Learned estimates of DFT results for known or invented materials.

Within ML-r²SCAN+rVV10 with HSE06 band edges, tetragonal Ba2OTe(001) on tetragonal CuAlS2(110) is found to have a valence band lineup (Ba2OTe measured from CuAlS2) of 0.53 eV.

Within ML-r²SCAN+rVV10 with HSE06 band edges, cubic GaAs(110) contacted by orthorhombic Cu3Sn(021) (remark: this method failed a lab check) is found to have a Schottky barrier Φn of 0.74 eV.